Rough figures, taken from calculations and perturbed at random.

When the R-3 In6WO12(0001)/Fm-3m Mg2Sn(111) heterointerface is treated with approximate r2SCAN+rVV10 with HSE06 band edges, the VBO (In6WO12 relative to Mg2Sn) is -3.87 eV.
The table lists the approximate r2SCAN+rVV10 with HSE06 band edges VBO (BaMoO4 relative to Sb2Se3) for the I41/a BaMoO4(001)/Pnma Sb2Se3(100) heterointerface as -2.34 eV.
What does approximate r2SCAN+rVV10 with HSE06 band edges give for the VBO (K2SiF6 relative to KI) of Fm-3m K2SiF6(111) on Fm-3m KI(110)? about -4.52 eV.
Within approximate r2SCAN+rVV10 with HSE06 band edges, the VBO (CdO relative to Ba3GeO) for the Fm-3m CdO(100)/Pnma Ba3GeO(010) heterointerface comes to -0.9 eV.
If approximate r2SCAN+rVV10 with HSE06 band edges is used for I-42d CuGaS2(110) on C2/c Y2SiO5(20-1), the resulting VBO (CuGaS2 relative to Y2SiO5) is 2.8 eV.
According to approximate r2SCAN+rVV10 with HSE06 band edges, the VBO (SiC relative to MgO) for 6H SiC(10-10) on Fm-3m MgO(100) equals 2.2 eV.
We report the approximate r2SCAN+rVV10 with HSE06 band edges VBO (Sr4As2O relative to Pb3O4) for the I4/mmm Sr4As2O(001)/Pbam Pb3O4(100) heterointerface as 1.9 eV.
